Note: every value here is a machine-learned estimate of the named method's result; none was calculated or measured. Some random noise has been added.

Estimated impurity-modified work of separation for an interface holding C at a dose of 1.3e15 cm^-2 between Sb(0001) and TaN-terminated ε-TaN-type TaN(11-21) (remark: this method has passed no lab check, and failed one on pairs that react) (ML-r2SCAN+rVV10): about 0.5 J/m².
With ML-r²SCAN, the dopant segregation energy for interstitial Nb where NbO meets Ge(111) (remark: an idealized interface) is -4.1 eV.
Question: For the Se–Mg complex (Se_Ge–Mg_Si) in zinc-blende SiGe (F-43m, ordered alloy phase), what is the binding energy (positive if they attract) (between neutral defects) in ML-HSE06? Answer: about 2.7 eV.
According to ML-r²SCAN, the relaxed film-substrate work of separation for an overlayer of Sb(0001) on Sr-terminated SrMoO3(001) with B at 9.6 atoms per nm² at the buried interface (remark: not checked against measurements) equals 0.4 J/m².
If ML-HSE06 is used for a hydrogen-for-carbon substitution neighboring niobium at an interstitial site in 3C-SiC (F-43m), the resulting pair binding energy (positive means attraction) for neutral defects is about 4.76 eV.
Modelling diamond-cubic Ge (Fd-3m) containing one Zr atom in an interstitial position attached to a vacancy decorated with one Sn on adjacent substitutional sites with ML-HSE06, one finds that the attachment energy (one extra neutral interstitial joining a neutral cluster, positive if bound) is 3.09 eV.
In this work, the E$_{bind}$ (positive = bound) for neutral pair from neutral constituents for a vacancy of Zn next to Sn on Zn's site in wurtzite ZnO (P63mc) at the ML-HSE06 level is about 3.31 eV.
At the ML-r2SCAN+rVV10 level, the relaxed separation work for Cu(001) on V2C(111) with C impurities at 1.0e15 cm⁻² where the two meet (remark: this method has passed no lab check, and failed one on pairs that react) is about 2.46 J/m².
The ML-HSE06 data give the complex binding energy (energy released on pairing) for neutral defects for zinc in an interstitial position paired with fluorine in an interstitial position in cubic BAs as 1.58 eV.
The ML-HSE06 data give the complex binding energy (positive means attraction) for neutral defects for Pt on Ge's site next to interstitial W in zinc-blende SiGe (F-43m, an ordered alloy) as about 1.3 eV.
ML-HSE06 puts the interstitial detachment energy (cost of moving the added interstitial far from the cluster, all species neutral) for interstitial Co trapped by a single Al3V defect in diamond-cubic Ge (Fd-3m) at 2.5 eV.
Here the binding energy E_b for neutral defects (positive = bound) for F replacing O adjacent to Br replacing O in o-HfO2 (Pca21) is given by ML-HSE06 as 0.0 eV.
For vanadium at the cadmium position complexed with phosphorus at the tellurium position in cubic cadmium(II) telluride, the E_bind (neutral defects, positive = bound) expected from ML-HSE06 is about 1.6 eV.
Next is the H-Ag pair (H_Ge–Ag_i) in diamond-cubic Ge (Fd-3m), where ML-HSE06 puts the binding energy (positive if they attract) (between neutral defects) at about 2.58 eV.
For Mo(110) bonded to NbB(010) with C at a coverage of 2/3 ML in between (remark: this method has passed no lab check, and failed one on pairs that react), the ML-r2SCAN+rVV10 work of separation is about 5.3 J/m².
This section concerns ReB2(11-20) coated with TiN(001), with 8.0 atoms of H per square nanometre at the boundary (remark: not checked against measurements), whose work of adhesion (energy per area to part the interface into relaxed surfaces, leaving the impurity where the energy is lower) in ML-r²SCAN is 0.7 J/m².
For reference, the ML-r2SCAN+rVV10 relaxed work of separation (impurity left on the energetically preferred surface) for Ag(001) bonded to TaSi2(11-21) with a sheet density of 3.5e14 O atoms per cm² in between (remark: this method has passed no lab check, and failed one on pairs that react) is 1.6 J/m².
ML-r²SCAN puts the relaxed separation work for the AgMg(110)/IrO2(100) interface after the addition of 0.92 ML of Ti (remark: not checked against measurements) at about 0.1 J/m².
